monoclinic K2Ni3F8 (C2/m)
functional: ML-r²SCAN+U
ΔEf: -2.5 eV atom⁻¹